These calculated values have been blurred a little, so none is exact.

Question: For a F-for-C substitution paired with a C vacancy defect in 4H-silicon carbide (P6₃mc), what is the binding energy (positive if they attract) (F_C(+1) + v_C(+2) → F_C–v_C(+3)) in approximate HSE06? Answer: about 0.5 eV.
The migration barrier (in all three dimensions) that approximate HSE06 assigns to Cl hopping between interstitial positions in bixbyite indium sesquioxide (Ia3̄, singly negative) is 1.87 eV.
Note that the approximate r2SCAN+rVV10 with HSE06 band edges valence offset (film less substrate) for R3m MoS2(0001) on F-43m GaAs(110) is -0.22 eV.
Evaluating the electron barrier for the silicon ditelluride (0001)/rhombohedral gallium oxide (0001) interface (remark: this method failed a lab check: a barrier's change between two metals on one substrate) with approximate r2SCAN+rVV10 with HSE06 band edges gives about 2.6 eV.
Using approximate r2SCAN (Ansatz, unrelaxed, k points: 4), we find that the segregation energy from the bulk for B_Si at the a-Ti₀.₃₃Si₀.₆₇/Si contact (plane 4, site 4, 4 Si neighbours, sample 4) is 0.14 eV.
For Al on Ga's site next to F on O's site in InGaZnO4 (P2/m, an ordered alloy), we find the approximate HSE06 binding energy (positive if they attract) (between neutral defects) to be about 0.29 eV.
[approximate r2SCAN] The vacancy formation energy for migration of the Al_Ir–Vac_Ir pair in fcc iridium (Fm3̄m) is 1.6 eV.
